ML-r2SCAN+rVV10 gives amorphous As51Ti8Sb5Te36 (remark: a learned potential made the glass) a formation energy of -0.01 eV/atom.

ML-r2SCAN+rVV10 predicts that amorphous 46Al2O3–41Sc2O3–13La2O3 (mol%) (remark: a learned potential made the glass) has a formation energy of -3.55 eV/atom.